Approximate values from a learned model for real and hypothetical materials (not calculations)

[ML-r²SCAN] Co8Ga (I4/mmm, #139): transverse elastic wave velocity vt = 3.16 km s⁻¹
[ML-r²SCAN] BaMgSn2Bi (I4mm): transverse elastic wave velocity vt = 1.26 km s⁻¹
[ML-r²SCAN] Dy2Ir3Si5 (Ibam): transverse elastic wave velocity vt = 2.70 km s⁻¹
[ML-r²SCAN] Ba3Bi13 (Amm2, #38): transverse elastic wave velocity vt = 1.038 km s⁻¹
[ML-r²SCAN+U] Ba2CrSbSe6 (P2_1/m, #11): transverse elastic wave velocity vt = 2.01 km s⁻¹
[ML-r²SCAN+U] CdNiGa4O8 (Cm, #8): transverse elastic wave velocity vt = 3.11 km s⁻¹
[ML-r²SCAN] Pu8PTe4S3 (R-3m, #166): transverse elastic wave velocity vt = 1.95 km s⁻¹
[ML-r²SCAN+rVV10] Y4GeTe2Se (P2/m, #10): transverse elastic wave velocity vt = 2.73 km s⁻¹
[ML-r²SCAN] LaZr4Ga2Co2C3 (P-3m1, #164): transverse elastic wave velocity vt = 3.48 km s⁻¹
[ML-r²SCAN] ordered Ta0.5Nb0.5Pd3 (P4/mmm, #123): transverse elastic wave velocity vt = 2.56 km s⁻¹
[ML-r²SCAN] Zr3Sn2P10O35 (C2/m, #12): transverse elastic wave velocity vt = 3.55 km s⁻¹
[ML-r²SCAN] Sc4CoAl12 (Im-3m, #229): transverse elastic wave velocity vt = 4.69 km s⁻¹